# Approximate values from a learned model for real and hypothetical materials

Compound; Functional; Remark; n-SBH [eV]
orthorhombic WTe2(001)/hexagonal MoSe2(0001) Schottky contact; ML-r2SCAN+rVV10 with HSE06 band edges; this method failed a lab check; 0.7
tetragonal PdHg(110)/cubic BP(111)A Schottky contact, fit 3; ML-r2SCAN+rVV10 with HSE06 band edges; this method failed a lab check; 1.2
NaCl-type NdSb(100)/cubic IrP3(110) Schottky contact; ML-r2SCAN+rVV10 with HSE06 band edges; "this method failed a lab check; 4f levels left out"; 1.0
hexagonal Pt2Si3(0001)/orthorhombic BiInO3(110) Schottky contact; ML-r2SCAN+rVV10 with HSE06 band edges; this method failed a lab check; 1.5
cubic RuAl(100)/hexagonal BeO(10-10) Schottky contact; ML-r2SCAN+rVV10 with HSE06 band edges; this method failed a lab check; 5.0
tetragonal Sn(100)/tetragonal RuIn3(001) Schottky contact; ML-r2SCAN+rVV10 with HSE06 band edges; this method failed a lab check; 0.3
orthorhombic PtGe2(010)/rhombohedral RbLaO2(10-14) Schottky contact; ML-r2SCAN+rVV10 with HSE06 band edges; this method failed a lab check; 1.9
TaN(11-20) (P-6m2)/stannite-type Cu2CdSnTe4(001) Schottky contact; ML-r2SCAN+rVV10 with HSE06 band edges; this method failed a lab check; 0.3